orthorhombic Nd7ThRu8O24(111) in Pmm2 by an ML model of the study of adsorption in HSE06 (starting from r²SCAN's structures) => E_ad of H using HSE06 -1.2 eV